These calculated values have been blurred a little, so none is exact

With approximate HSE06 hybrid DFT, we obtain for the Al_Ga–N_O center in beta-Ga2O3 (C2/m) a complex binding energy for Al_Ga[0] + N_O[+1] -> (Al_Ga-N_O)[+1] (positive if bound) of -0.27 eV.